{"compound": "triclinic AgSe2O7", "space_group": "P-1", "method": "ML-r²SCAN and HSE06", "static dielectric constant ε0": 7.0}
{"compound": "TiAl3/Si (110) contact, with C segregated at the interface", "method": "ML-r2SCAN meta-GGA", "interface energy [J/m^2]": 1.06}
{"compound": "Ta4SiC2Rh", "space_group": "P-6m2", "method": "ML-r2SCAN meta-GGA", "unscreened plasma frequency [eV]": 3.95}
{"compound": "NiPd3S4", "space_group": "P42/m", "method": "ML-r2SCAN meta-GGA", "unscreened plasma frequency [eV]": 0.27}